| Compound | Method | Remark | Density [g/cm³] |
|---|---|---|---|
| non-crystalline GeAsTe (atomic ratio Ge:As:Te = 26:39:35) | ML-r2SCAN+rVV10 | a learned potential made the glass | 5.2 |
| non-crystalline Mg–Nb–Si–O (23.7 at.% Mg, 10.3 at.% Nb, 5.5 at.% Si and 60.5 at.% O) | ML-r2SCAN+rVV10 | a learned potential made the glass | 3.7 |
| a-FeGaP (atomic ratio Fe:Ga:P = 75:18:7) | ML-r2SCAN meta-GGA | a learned potential made the glass | 7.5 |
| non-crystalline Zr–Hf–Bi–O (16.7 at.% Zr, 12.9 at.% Hf, 4.4 at.% Bi and 65.9 at.% O) | ML-r2SCAN+rVV10 | a learned potential made the glass | 7.5 |
| non-crystalline Hf–Ta–O–N (17.6 at.% Hf, 15.6 at.% Ta, 51.4 at.% O and 15.3 at.% N) | ML-r2SCAN+rVV10 | a learned potential made the glass | 9.3 |
| non-crystalline AgSiAsSe (atomic ratio Ag:Si:As:Se = 6:15:7:72) | ML-r2SCAN+rVV10 | a learned potential made the glass | 4.2 |
| non-crystalline HfAsTeSe (atomic ratio Hf:As:Te:Se = 26:8:5:61) | ML-r2SCAN+rVV10 | a learned potential made the glass | 7.0 |
| non-crystalline BaSbTe (atomic ratio Ba:Sb:Te = 38:36:26) | ML-r2SCAN+rVV10 | a learned potential made the glass | 5.4 |
| non-crystalline GeTeSe (atomic ratio Ge:Te:Se = 32:23:45) | ML-r2SCAN+rVV10 | a learned potential made the glass | 4.6 |
| amorphous Sb38Ge14S48 | ML-r2SCAN+rVV10 | a learned potential made the glass | 4.2 |
| non-crystalline Ta–Si–O–N (21.5 at.% Ta, 13.2 at.% Si, 35.2 at.% O and 30 at.% N) | ML-r2SCAN+rVV10 | a learned potential made the glass | 6.9 |
| non-crystalline GeTe (atomic ratio Ge:Te = 28:72) | ML-r2SCAN+rVV10 | a learned potential made the glass | 5.4 |
| amorphous Sr oxynitride with 7% N | ML-r2SCAN+rVV10 | a learned potential made the glass | 4.3 |
| non-crystalline W–Zr–O (21.5 at.% W, 4.7 at.% Zr and 73.8 at.% O) | ML-r2SCAN+rVV10 | a learned potential made the glass | 5.4 |
| non-crystalline SnGeTe (atomic ratio Sn:Ge:Te = 11:23:66) | ML-r2SCAN+rVV10 | a learned potential made the glass | 5.6 |
| non-crystalline Si–Al–Zr–Mg–O (18.9 at.% Si, 8.2 at.% Al, 5.7 at.% Zr, 2.9 at.% Mg and 64.3 at.% O) | ML-r2SCAN+rVV10 | a learned potential made the glass | 3.0 |